Estimates, from a fitted model

compound | ML-estimated band gap [eV]
KCu0.4Au0.6S, 2.2
K4MnS4, 1.5
Sr3PO4F3, 6.8
Dy6O14ZnZr2, 4.9
YTaS3.95Te0.05, 1.3
Ba3Bi4Se9, 0.66
Ce0.95Zn0.05NbO4, 3.2
Sr0.9988Eu0.0013H0.49F1.51, 6.5
K2Te2O5 (potassium pyrotellurite) (P21/c, No. 14), 3.8
Mn0.92Co0.08Al2O4, 4.8
LiCdAs, 0.60
Cd0.21Hg0.79Te, 0.11
Cs2RbLi2Mg2Sb3, 1.1
Cs0.25Rb2.75ScCl6, 5.3
W0.97Mo0.03Se2, 1.6
Ba4Ta3Ag9Sn2S20, 1.8